These calculated values have been blurred a little, so none is exact

Task: estimate the approximate HSE06 result for the (F_i + As_Si) complex in 4H-SiC.
Answer: binding energy of the complex (energy released on pairing) for As_Si⁺¹ + F_i⁻¹ → (As_Si-F_i)⁰ 0.64 eV

Task: estimate the approximate HSE06 result for the (Ti_Zr + F_O) complex in monoclinic ZrO2 in P2_1/c, monoclinic.
Answer: binding energy of the complex (energy released on pairing) for F_O⁺¹ + Ti_Zr⁻¹ → (F_O-Ti_Zr)⁰ 0.33 eV

Task: estimate the approximate HSE06 result for the (F_i + Li_Ga) complex in wurtzite GaN in P6_3mc, hexagonal (remark: Li_Ga–F_i can rearrange into a lower defect; F_i can rearrange into a lower defect).
Answer: binding energy of the complex (energy released on pairing) for Li_Ga⁻¹ + F_i⁻¹ → (Li_Ga-F_i)⁻² 0.61 eV

Q: What does approximate HSE06 give for Hf on Si's site next to interstitial Li in alpha-quartz SiO2 in P3221?
A: The binding energy of the complex (energy released on pairing) for Hf_Si⁰ + Li_i⁺¹ → (Hf_Si-Li_i)⁺¹ is 0.66 eV.

Task: estimate the approximate HSE06 result for Si on Sc's site next to a vacancy of Sc in cubic Sc2O3 in Ia-3.
Answer: binding energy of the complex (energy released on pairing) for Si_Sc⁺¹ + V_Sc⁻³ → (Si_Sc-V_Sc)⁻² 1.11 eV

Q: What does approximate HSE06 give for the (Mg_Hf + Mg_Hf) complex in ferroelectric orthorhombic HfO2 (remark: the host may rearrange around Mg_Hf(0))?
A: The binding energy of the complex (energy released on pairing) for Mg_Hf⁻² + Mg_Hf⁰ → (Mg_Hf-Mg_Hf)⁻² is 1.15 eV.

Task: estimate the approximate HSE06 result for a vacancy of O next to interstitial H in wurtzite ZnO in P63mc.
Answer: binding energy of the complex (energy released on pairing) for V_O⁺² + H_i⁺¹ → (V_O-H_i)⁺³ -0.2 eV

Q: What does approximate HSE06 give for the (Si_Hf + Al_Zr) complex in ZrHfO4 in Pc, monoclinic (an ordered alloy) (remark: the host may rearrange around Al_Zr–Si_Hf(+2); the host may rearrange around Al_Zr(+1))?
A: The binding energy of the complex (energy released on pairing) for Al_Zr⁺¹ + Si_Hf⁺¹ → (Al_Zr-Si_Hf)⁺² is 0.97 eV.

Task: estimate the approximate HSE06 result for the (Y_Al + C_Al) complex in alpha-Al2O3 (remark: C_Al–Y_Al(-5) can rearrange into a lower defect; C_Al–Y_Al(-5) has rearranged away from the named sites; the host may rearrange around C_Al–Y_Al(-5); C_Al–Y_Al(-5) may not be converged; the host may rearrange around C_Al(-3)).
Answer: binding energy of the complex (energy released on pairing) for C_Al⁻³ + Y_Al⁰ + 2 e⁻ → (C_Al-Y_Al)⁻⁵ 3.61 eV

Q: What does approximate HSE06 give for the (Sn_In + Ga_In) complex in bixbyite In2O3?
A: The binding energy of the complex (energy released on pairing) for neutral defects is 0.02 eV.